Properties predicted by machine learning for possibly hypothetical materials (not simulated directly).

Crystal, Symmetry, Theory, Estimated bandgap energy [eV]
BaPd2Zn5, Immm, ML-r2SCAN, 0.0
Cs16Mg6CdSn2Hg4C3, R3m, ML-r2SCAN+rVV10, 0.2